## Ca3HfSi3 (Cmcm), (011) surface
ML-r2SCAN results
work function: 2.90 eV